Surrogate-model predictions

LiTaO3 in R3c, Sb migration by the interstitial mechanism, rhombohedral, charge +5 by estimated r2SCAN -> migration barrier 3.53 eV
AlAs in F-43m, vacancy-mediated C diffusion, zinc-blende, on As's site, paired with a vacancy of As, charge 0 by ML-predicted HSE06 -> migration barrier 2.62 eV
SiC in P63mc, substitutional Sn on the C sublattice diffusing with a C vacancy, q = -2, 4H by ML-predicted HSE06 -> activation energy for migration 4.63 eV
ordered crystalline IGZO, vanadium interstitial migration, +3 charge state by ML-estimated HSE06 hybrid DFT -> migration barrier 1.33 eV
BAs in F-43m, +1 state of Ru_i, zinc-blende by ML-r2SCAN -> hopping barrier for long-range diffusion 1.88 eV
WS2 in P63/mmc, Hf on interstitial sites carrying total charge +2, bulk 2H by surrogate r2SCAN -> rate-limiting migration barrier 1.53 eV
GaN, interstitial S atoms in the -2 charge state, wurtzite by ML-estimated r2SCAN -> hopping barrier for long-range diffusion 1.27 eV
diamond, diffusing Pt interstitials in the +2 charge state by estimated HSE06 -> kinetic barrier to long-range diffusion 4.26 eV